Learned estimates of DFT results:

Calculations on Y$_{2}$Ti$_{2}$O$_{7}$(110) deposited on SrGa$_{4}$O$_{7}$(100) with ML-r²SCAN+rVV10 (remark: this method failed a lab check) yield a work of separation of 1.8 J/m².

Calculations on MgSc$_{2}$S$_{4}$(110) deposited on Se(10$\bar{1}$0) with ML-r²SCAN+rVV10 (remark: this method failed a lab check) yield a work of separation of 0.3 J/m².

With ML-r²SCAN+rVV10, we obtain for hexagonal Si$_{3}$N$_{4}$(10$\bar{1}$0) deposited on trigonal SiO$_{2}$(10$\bar{1}$0) (remark: this method failed a lab check) a work of separation of 3.7 J/m².

Calculations on TiAlN$_{2}$(001) [rock salt (100)] deposited on Ac$_{2}$O$_{3}$(0001) with ML-r²SCAN+rVV10 (remark: this method failed a lab check) yield a work of separation of 1.4 J/m².

With ML-r²SCAN+rVV10, we obtain for Nb$_{3}$Al$_{2}$C(110) deposited on Ag$_{2}$ZnSnS$_{4}$(103) (remark: this method failed a lab check) a work of separation of 2.6 J/m².

With ML-r²SCAN+rVV10, we obtain for RbBr(110) deposited on LiH(100) (remark: this method failed a lab check) a work of separation of 0.2 J/m².

Calculations on TaN(10$\bar{1}$0) [P$\bar{6}$m2] deposited on Ti$_{2}$Se(100) with ML-r²SCAN+rVV10 (remark: this method failed a lab check) yield a work of separation of 3.0 J/m².

With ML-r²SCAN+rVV10, we obtain for NbGe$_{2}$(10$\bar{1}$0) deposited on ZnTe(110) (remark: this method failed a lab check) a work of separation of 1.1 J/m².

Calculations on HfS$_{2}$(0001) deposited on CuInS$_{2}$(101) with ML-r²SCAN+rVV10 (remark: this method failed a lab check) yield a work of separation of 0.2 J/m².

With ML-r²SCAN+rVV10, we obtain for ScS(100) deposited on BaMg$_{2}$As$_{2}$(0001) (remark: this method failed a lab check) a work of separation of 0.8 J/m².

With ML-r²SCAN+rVV10, we obtain for CaMoO$_{4}$(001) deposited on cubic PbTiO$_{3}$(100) (remark: this method failed a lab check) a work of separation of 1.1 J/m².

Calculations on PdSb$_{2}$(111) deposited on BaF$_{2}$(111) with ML-r²SCAN+rVV10 (remark: this method failed a lab check) yield a work of separation of 0.5 J/m².

With ML-r²SCAN+rVV10, we obtain for Ge(100) deposited on TaC(100) (remark: this method failed a lab check) a work of separation of 1.5 J/m².

With ML-r²SCAN+rVV10, we obtain for P63/mmc K3P(0001) on P41212 SiO2(001) (remark: this method failed a lab check) a work of separation of 1.9 J/m².

Calculations on Ti$_{2}$O(10$\bar{1}$0) deposited on WB$_{2}$(10$\bar{1}$2) with ML-r²SCAN+rVV10 (remark: this method failed a lab check) yield a work of separation of 4.9 J/m².

Calculations on ZrIr$_{3}$(100) deposited on PbPo(111) with ML-r²SCAN+rVV10 (remark: this method failed a lab check) yield a work of separation of 2.3 J/m².